ML-DFT (r2SCAN) predicts that glassy La19.6Si16.2Ti1.9O56.1N6.2 (remark: a learned potential made the glass) has an energy of formation (E_form) of -3.21 eV/atom.

ML-DFT (r2SCAN) predicts that amorphous Si45Sr38Mg17 oxide (remark: a learned potential made the glass) has an energy of formation (E_form) of -3.12 eV/atom.

ML-DFT (r2SCAN) predicts that amorphous Al54Si46 oxynitride with 22% N (remark: a learned potential made the glass) has an energy of formation (E_form) of -2.55 eV/atom.

ML-DFT (r2SCAN) gives glassy Si17.6Ta13.1La1.3O63.9N4.1 (remark: a learned potential made the glass) an energy of formation (E_form) of -2.83 eV/atom.

ML-DFT (r2SCAN) predicts that amorphous Si52Ta48 oxide (remark: a learned potential made the glass) has an energy of formation (E_form) of -2.92 eV/atom.

ML-r²SCAN+D3 predicts that glassy silicon-selenium (7 at.% Si and 93 at.% Se) (remark: a learned potential made the glass) has an energy of formation (E_form) of -0.01 eV/atom.

ML-DFT (r2SCAN) gives glassy Sr-Si-La-O (cation ratio Sr:Si:La = 53:41:6) (remark: a learned potential made the glass) an energy of formation (E_form) of -3.21 eV/atom.

ML-r²SCAN+D3 gives amorphous Ta10Ge17Te55Se18 (remark: a learned potential made the glass) an energy of formation (E_form) of -0.10 eV/atom.

ML-r²SCAN+D3 predicts that glassy silicon-antimony-sulfur (11 at.% Si, 42 at.% Sb and 47 at.% S) (remark: a learned potential made the glass) has an energy of formation (E_form) of -0.28 eV/atom.

ML-DFT (r2SCAN) gives glassy Si-Ti-Sc-O (cation ratio Si:Ti:Sc = 72:19:9) (remark: a learned potential made the glass) an energy of formation (E_form) of -3.00 eV/atom.

ML-DFT (r2SCAN) gives glassy Mg-Si-Sc-O (cation ratio Mg:Si:Sc = 50:42:8) (remark: a learned potential made the glass) an energy of formation (E_form) of -3.00 eV/atom.

ML-DFT (r2SCAN) gives glassy Al-Sc-Si-O (cation ratio Al:Sc:Si = 55:37:8) (remark: a learned potential made the glass) an energy of formation (E_form) of -3.31 eV/atom.

ML-DFT (r2SCAN) gives amorphous Si45Al39La12Sr4 oxide (remark: a learned potential made the glass) an energy of formation (E_form) of -3.12 eV/atom.

ML-DFT (r2SCAN) gives glassy Y-doped SiO2 (17 cation % Y) (remark: a learned potential made the glass) an energy of formation (E_form) of -3.05 eV/atom.

ML-r²SCAN+D3 predicts that amorphous Bi23Ge24Se43S10 (remark: a learned potential made the glass) has an energy of formation (E_form) of -0.21 eV/atom.

ML-r²SCAN+D3 gives glassy gallium-germanium-silicon-selenium (3 at.% Ga, 7 at.% Ge, 34 at.% Si and 56 at.% Se) (remark: a learned potential made the glass) an energy of formation (E_form) of -0.32 eV/atom.

ML-r²SCAN+D3 predicts that amorphous Ge14Si10As11Se65 (remark: a learned potential made the glass) has an energy of formation (E_form) of -0.20 eV/atom.

ML-DFT (r2SCAN) gives glassy Si25.7Mg15.8O40.9N17.5 (remark: a learned potential made the glass) an energy of formation (E_form) of -2.31 eV/atom.

ML-DFT (r2SCAN) gives glassy Si-Ta-Al-O (cation ratio Si:Ta:Al = 60:26:14) (remark: a learned potential made the glass) an energy of formation (E_form) of -2.94 eV/atom.

ML-DFT (r2SCAN) gives glassy Sc-Si-Y-O (cation ratio Sc:Si:Y = 55:23:22) (remark: a learned potential made the glass) an energy of formation (E_form) of -3.47 eV/atom.

ML-DFT (r2SCAN) predicts that amorphous Si76Y24 oxynitride with 40% N (remark: a learned potential made the glass) has an energy of formation (E_form) of -2.31 eV/atom.

ML-DFT (r2SCAN) gives amorphous S50La44V6 oxide (remark: a learned potential made the glass) an energy of formation (E_form) of -2.85 eV/atom.

ML-DFT (r2SCAN) gives glassy Ga38.3La3.8O47.5N10.4 (remark: a learned potential made the glass) an energy of formation (E_form) of -2.08 eV/atom.

ML-DFT (r2SCAN) predicts that glassy Al-doped SiO2 (13 cation % Al) (remark: a learned potential made the glass) has an energy of formation (E_form) of -2.93 eV/atom.